Calculated results with some random noise added

zinc-blende GaAs, interstitial H next to interstitial H; approximate HSE06; binding energy (positive if they attract) (between neutral defects): 3.39 eV
Hf0.5Zr0.5O2 in hafnia's polar orthorhombic form, with Hf and Zr in alternate (001) planes, Si on the Hf site paired with a W_Hf substitution; approximate HSE06; reaction energy gain for Si_Hf(+1) + W_Hf(+2) → Si_Hf–W_Hf(+3): 0.69 eV